Machine-learning estimates, not calculations

Compound & Functional & Remark & Work of separation [J/m²] \\
\hline
cubic SrPd2(110)/cubic ScSe(100) interface & estimated r2SCAN+rVV10 & - & 1.73 \\
Pm-3m LaPd3(111) on Pm-3m TbZn(110) & estimated r2SCAN+rVV10 & - & 2.46 \\
tetragonal CoSn2(101)/hexagonal YB2(10-10) interface & estimated r2SCAN+rVV10 & - & 2.79 \\
Cd(0001)–CoSi2(111) interface & estimated r2SCAN+rVV10 & this method has passed no lab check, and failed one on pairs that react & 1.77 \\
tetragonal CuAl2(110)/cubic TiN(100) interface & estimated r2SCAN+rVV10 & - & 1.35 \\
Ba(110)–O-terminated PdCoO2(0001) interface & estimated r2SCAN+rVV10 & this method has passed no lab check, and failed one on pairs that react & 4.37 \\
I41/amd Sn(100) on I4/mmm WSi2(110) & estimated r2SCAN+rVV10 & - & 1.72 \\
I4/mmm Pt2Si(100) on I-42d CdSnAs2(100) & estimated r2SCAN+rVV10 & this method failed a lab check: work of separation & 1.7 \\
Pb(111) on MoSi2(101) (molybdenum disilicide structure) & estimated r2SCAN+rVV10 & this method has passed no lab check, and failed one on pairs that react & 1.49 \\
Pt3Sn(111) on PtSi(210) (MnP structure) & estimated r2SCAN+rVV10 & this method has passed no lab check, and failed one on pairs that react & 2.86 \\
orthorhombic Ga(100)/cubic LaNi2(111) interface & estimated r2SCAN+rVV10 & - & 2.3 \\
Fm-3m Fe3Si(111) on P63/mmc Ho(10-11) & estimated r2SCAN+rVV10 & - & 3.55 \\
Pnma NiGe(101) on P-3m1 CaMg2Sb2(0001) & estimated r2SCAN+rVV10 & this method failed a lab check: work of separation & 1.53 \\
cubic TaC(100)/cubic Ra(100) interface & estimated r2SCAN+rVV10 & - & 1.06 \\
cubic MgAl2O4(111)/monoclinic AlGa3N4(010) [wurtzite (11-20)] interface & estimated r2SCAN+rVV10 & - & 2.28 \\
monoclinic NbSe3(001)/tetragonal Nb5Si3(100) interface & estimated r2SCAN+rVV10 & - & 2.68 \\
tetragonal TiSb2(101)/tetragonal WB(001) interface & estimated r2SCAN+rVV10 & - & 2.45 \\
cubic Rb2O(110)/tetragonal Ga2AsP(112) [zincblende (110)] interface & estimated r2SCAN+rVV10 & - & 0.59 \\
orthorhombic InVO4(010)/cubic C(111) interface & estimated r2SCAN+rVV10 & - & 2.65 \\
orthorhombic Rh2S3(100)/cubic Cu3TaTe4(100) interface & estimated r2SCAN+rVV10 & - & 0.92 \\
orthorhombic PtGe2(010)/cubic V3Si(100) interface & estimated r2SCAN+rVV10 & - & 3.34 \\
hexagonal Pt2Si3(0001)/orthorhombic HfTe5(010) interface & estimated r2SCAN+rVV10 & - & 0.78 \\
W(110) [Pm-3n]/trigonal SiTe2(10-10) interface & estimated r2SCAN+rVV10 & - & 3.24 \\
Nb(110) on MgCO3(10−14) (calcite structure) & estimated r2SCAN+rVV10 & this method failed a lab check: a work of adhesion's change between two substrates & 0.75 \\
Pm-3m SmRh(111) on I4/mmm NbGa3(101) & estimated r2SCAN+rVV10 & - & 3.4 \\
hexagonal MoSe2(0001)/tetragonal PbBrF(001) interface & estimated r2SCAN+rVV10 & - & 0.24 \\
tetragonal InBi(102)/orthorhombic Ni2Ge(001) interface & estimated r2SCAN+rVV10 & - & 2.38 \\
Zr(0001)–LaGaO3(120) interface & estimated r2SCAN+rVV10 & this method failed a lab check: a work of adhesion's change between two substrates & 2.94 \\
cubic TbMg(100)/orthorhombic HfSi2(010) interface & estimated r2SCAN+rVV10 & - & 3.88 \\
Fm-3m LaS(100) on F-43m LiAlGe(110) & estimated r2SCAN+rVV10 & this method failed a lab check: work of separation & 1.16 \\
R-3m KSmS2(10-14) on F-43m ZnTe(100) & estimated r2SCAN+rVV10 & - & 0.65 \\
cubic Cs2GeF6(110)/tetragonal AcOBr(001) interface & estimated r2SCAN+rVV10 & - & 0.33 \\